Surrogate-model predictions

compound & theory & work of separation W$_{sep}$ [J/m²] \\
\hline
P4/mmm TiAlN2(001) [rock salt (100)] on I4/mcm CuAl2(101) & estimated r²SCAN+rVV10 & 1.77 \\